Estimates, from a fitted model

# ML-estimated Poissons ratio; ML-estimated formation enthalpy [eV per atom]
Ti3H2C3N2, 0.24, -0.78
Er2PbAl2O7, 0.26, -3.3
HfF3 (hafnium trifluoride) [C2/m, #12], 0.30, -3.6
Pr0.95Ce0.05 [Im-3m, #229], 0.27, -0.04
SnTe0.99S0.01, 0.26, -0.31
Br2O5 (dibromine pentoxide) [P6_3/mmc, #194], 0.24, 0.06
MnTl9Sb3S13, 0.32, -0.37
SSi2, 0.21, -0.38
Ca0.3Li0.7, 0.33, -0.02
DyFePO, 0.27, -2.1
Cd3HgSe4, 0.36, -0.60
La2SmVO7, 0.30, -3.5
Li3TiF7, 0.25, -3.4
Ti3Co2W3N2, 0.29, -0.68
Ce0.92La0.08S2 [Fm-3m], 0.28, -2.1
LuNi2PGe, 0.31, -0.8